Estimates for ideal, clean interfaces

When ThP(100) deposited on Ag2F(10-10) is calculated with ML-estimated r2SCAN+rVV10, the interface separation energy is 2.26 J m-2.

We ran ML-estimated r2SCAN+rVV10 on LaPd3(100) deposited on SiC2N4(100) (remark: this method failed a lab check: work of separation) and found that its interface separation energy is 1.84 J m-2.

We ran ML-estimated r2SCAN+rVV10 on Hf(10-10) deposited on KLaO2(10-14) (remark: this method failed a lab check: work of separation) and found that its interface separation energy is 1.2 J m-2.

We ran ML-estimated r2SCAN+rVV10 on rock-salt NbN(100) deposited on V5Si3(100) and found that its interface separation energy is 3.27 J m-2.

We ran ML-estimated r2SCAN+rVV10 on TiAl(101) on SrMoO4(001) (scheelite structure) (remark: this method failed a lab check: a work of adhesion's change between two substrates) and found that its work of interfacial separation per unit area is 1.39 J m-2.

We ran ML-estimated r2SCAN+rVV10 on SrMg2N2(10-11) deposited on RbTmS2(10-14) and found that its interface separation energy is 0.73 J m-2.

We ran ML-estimated r2SCAN+rVV10 on P4/mmm CoPt(100) on Cmc21 Bi2SiO5(100) (remark: this method failed a lab check: work of separation) and found that its interface separation energy is 2.13 J m-2.

When P-3m1 Zr5Te6(10-11) on I41/amd Sn(100) is calculated with ML-estimated r2SCAN+rVV10, the interface separation energy is 0.8 J m-2.

We ran ML-estimated r2SCAN+rVV10 on MgPd(110) deposited on YOF(0001) (remark: this method failed a lab check: work of separation) and found that its interface separation energy is 0.6 J m-2.

We ran ML-estimated r2SCAN+rVV10 on P6/mmm YSi2(10-10) on I4/mmm In(101) and found that its interface separation energy is 1.22 J m-2.

When Pnma YF3(101) on Pnma YCuS2(001) is calculated with ML-estimated r2SCAN+rVV10, the interface separation energy is 0.41 J m-2.

When Fm-3m NbC(100) on I4/mmm Ca4Bi2O(001) is calculated with ML-estimated r2SCAN+rVV10 (remark: this method failed a lab check: work of separation), the interface separation energy is 0.85 J m-2.